# Predictions of a model fitted to DFT for possibly hypothetical materials (not simulated directly)

Calculations on the (10-10) surface plane of Mg₃SbN (space group P6₃/mmc, no. 194) with ML-r2SCAN+rVV10 yield a surface energy σ of 1.04 J m-2.